Estimated by a model fitted to DFT

ML-predicted HSE06 predicts that an extra, interstitial oxygen atom beside bromine at an oxygen site in β-Ga2O3 [C2/m] (remark: shallow levels aren't counted) has a transition level for +1/-1 relative to the VBM of 2.52 eV.
ML-predicted HSE06 gives the Ge_Si-Li_i complex in α-quartz SiO2 (remark: shallow levels aren't counted) a +1/-1 level relative to the VBM of 5.45 eV.
estimated HSE06 predicts that a single S atom replacing N directly beside a single N interstitial in β-Si3N4 (remark: shallow levels aren't counted) has a thermodynamic +1/0 level above the valence band of 1.03 eV.
estimated HSE06 gives Ca on Ga's site next to Hf on Ga's site in wurtzite GaN (remark: shallow levels aren't counted) a (+1/0) level measured from the valence band maximum of 0.15 eV.
ML-HSE06 predicts that one C atom in place of a host O atom and Cu on the Hf sublattice on neighbouring sites in Hf0.5Zr0.5O2 in hafnia's polar orthorhombic form, with Hf and Zr in alternate (001) planes (remark: shallow levels aren't counted) has a +3/+1 thermodynamic level (from VBM) of 2.71 eV.
surrogate HSE06 predicts that Ca on Hf's site next to Cd on Hf's site in monoclinic HfO2 [P21/c] (remark: shallow levels aren't counted) has a 0/-1 level, VBM-referenced of 0.93 eV.
ML-HSE06 gives substitutional S on the O sublattice next to an O_i interstitial in bixbyite In2O3 (remark: shallow levels aren't counted) a transition level above valence band (+5/+2) of 0.91 eV.
ML-predicted HSE06 gives the C interstitial paired with Mn at an interstitial site at nearest-neighbour distance in hexagonal BN (remark: shallow levels aren't counted) a position of the 0/-1 level above the VBM of 3.97 eV.
ML-estimated HSE06 predicts that the Ca_In-W_In complex in zinc-blende InP [F-43m] (remark: shallow levels aren't counted) has a +1/0 level, VBM-referenced of 0.97 eV.
surrogate HSE06 predicts that K at a Ge site next to interstitial Na in rutile GeO2 (remark: shallow levels aren't counted) has a +1/0 level relative to the VBM of 0.59 eV.
estimated HSE06 predicts that Cl at a site normally held by C next to N occupying one C site in β-SiC (remark: shallow levels aren't counted) has a E(+3/+2) − E_VBM of 1.2 eV.
ML-HSE06 gives interstitial N paired with the F interstitial at nearest-neighbour distance in bixbyite Sc2O3 (remark: shallow levels aren't counted) a ε(+1/0) referenced to the valence band edge of 2.16 eV.
surrogate HSE06 gives Si on Mo's site next to a vacancy of S in bulk 2H-MoS2 (remark: shallow levels aren't counted) a transition level above valence band (0/-1) of 0.18 eV.
surrogate HSE06 gives the Mn_Al-S_O pair in θ-Al2O3 (remark: shallow levels aren't counted) a E(+2/+1) − E_VBM of 1.17 eV.
ML-estimated HSE06 predicts that C on Se's site next to La on Zn's site in sphalerite ZnSe (remark: shallow levels aren't counted) has a +1/0 level, VBM-referenced of 0.26 eV.